Estimated by a model fitted to DFT

ML-estimated r²SCAN+rVV10 run on hexagonal close-packed Os(0001)/rhombohedral KYS2(0001) (remark: this method failed a lab check: work of separation) finished: interface separation energy = 0.43 J/m²
ML-estimated r²SCAN+rVV10 run on m-LaVO4(010)/tetragonal CdGeAs2(110) finished: interface separation energy = 0.72 J/m²
ML-estimated r²SCAN+rVV10 run on cubic Mo3Si(100)/B2 LiTl(100) finished: interface separation energy = 2.42 J/m²
ML-estimated r²SCAN+rVV10 run on I4/mmm In(001) on P63/mcm Y5Si3(10-10) finished: interface separation energy = 2.15 J/m²
ML-estimated r²SCAN+rVV10 run on tetragonal Ba4Sb2O(001)/orthorhombic InPO4(011) finished: interface separation energy = 1.23 J/m²
ML-estimated r²SCAN+rVV10 run on film of La(111) on S-terminated Ti2SC(0001) (remark: this method has passed no lab check, and failed one on pairs that react) finished: work of interfacial separation per unit area = 2.85 J/m²
ML-estimated r²SCAN+rVV10 run on tetragonal Hf3Si2(110)/orthorhombic Cu2SnTe3(010) finished: interface separation energy = 2.57 J/m²
ML-estimated r²SCAN+rVV10 run on monoclinic Hf2Te(100)/tetragonal TaAs(001) finished: interface separation energy = 3.19 J/m²
ML-estimated r²SCAN+rVV10 run on monoclinic Ni3Sn4(001)/cubic Nb3Sn(100) finished: interface separation energy = 2.93 J/m²
ML-estimated r²SCAN+rVV10 run on hexagonal Sr(0001)/orthorhombic Cu2ZnSiS4(010) (remark: this method failed a lab check: work of separation) finished: interface separation energy = 0.95 J/m²
ML-estimated r²SCAN+rVV10 run on CuZn(110) on VN(001) (rock salt structure) (remark: this method has passed no lab check, and failed one on pairs that react) finished: work of interfacial separation per unit area = 1.55 J/m²
ML-estimated r²SCAN+rVV10 run on TaN(10-10) [P-6m2]/kesterite-type Cu2ZnSnS4(100) (remark: this method failed a lab check: work of separation) finished: interface separation energy = 0.62 J/m²
ML-estimated r²SCAN+rVV10 run on tetragonal La2O2Te(103)/rhombohedral RbYS2(10-14) finished: interface separation energy = 1.05 J/m²
ML-estimated r²SCAN+rVV10 run on body-centered cubic Li(111)/trigonal Er2O2Se(0001) (remark: this method failed a lab check: work of separation) finished: interface separation energy = 1.32 J/m²
ML-estimated r²SCAN+rVV10 run on orthorhombic LaScO3(001)/cubic perovskite KMgH3(110) finished: interface separation energy = 1.93 J/m²
ML-estimated r²SCAN+rVV10 run on orthorhombic ScSi(111)/trigonal PtSe2(0001) finished: interface separation energy = 1.01 J/m²
ML-estimated r²SCAN+rVV10 run on tetragonal TaAs(001)/tetragonal Co2B(110) finished: interface separation energy = 4.73 J/m²
ML-estimated r²SCAN+rVV10 run on cubic MgTe2(100)/orthorhombic GeAsSe(001) finished: interface separation energy = 0.24 J/m²
ML-estimated r²SCAN+rVV10 run on Pnnm CaCl2(100) on I-42d AgInSe2(101) finished: interface separation energy = 0.35 J/m²
ML-estimated r²SCAN+rVV10 run on hexagonal Co(10-10)/tetragonal Hf2Si(101) finished: interface separation energy = 4.2 J/m²
ML-estimated r²SCAN+rVV10 run on hexagonal Mg(10-11)/orthorhombic YCuS2(100) (remark: this method failed a lab check: work of separation) finished: interface separation energy = 0.78 J/m²
ML-estimated r²SCAN+rVV10 run on I41md NbP(001) on Fm-3m Pd(100) finished: interface separation energy = 4.79 J/m²
ML-estimated r²SCAN+rVV10 run on P63/mmc NiSb(0001) on I4/mmm KrF2(112) (remark: this method failed a lab check: work of separation) finished: interface separation energy = 3.38 J/m²
ML-estimated r²SCAN+rVV10 run on hexagonal Tm(0001)/cubic Laves phase NdMg2(100) finished: interface separation energy = 2.14 J/m²
ML-estimated r²SCAN+rVV10 run on Pm-3m FeCo(110) on Amm2 BaTiO3(010) (remark: this method failed a lab check: work of separation) finished: interface separation energy = 1.48 J/m²
ML-estimated r²SCAN+rVV10 run on Imma BaAg2(112) on P42/mnm RuO2(100) finished: interface separation energy = 2.35 J/m²
ML-estimated r²SCAN+rVV10 run on cubic ScAs(100)/tetragonal FeGa3(001) (remark: this method failed a lab check: work of separation) finished: interface separation energy = 1.1 J/m²
ML-estimated r²SCAN+rVV10 run on film of Sr(111) on Ta-terminated tungsten carbide-type TaN(0001) (remark: this method has passed no lab check, and failed one on pairs that react) finished: work of interfacial separation per unit area = 2.3 J/m²
ML-estimated r²SCAN+rVV10 run on orthorhombic CuSe2(010)/monoclinic BiSe2(100) (remark: this method failed a lab check: work of separation) finished: interface separation energy = 0.38 J/m²
ML-estimated r²SCAN+rVV10 run on I4/mcm Cr5B3(001) on Fm-3m Co2MnAl(100) finished: interface separation energy = 6.25 J/m²
ML-estimated r²SCAN+rVV10 run on face-centered cubic Au(100)/cubic SiC2N4(110) (remark: this method failed a lab check: work of separation) finished: interface separation energy = 0.38 J/m²
ML-estimated r²SCAN+rVV10 run on cubic YH2(111)/scheelite-type CaZnF4(112) (remark: this method failed a lab check: work of separation) finished: interface separation energy = 1.51 J/m²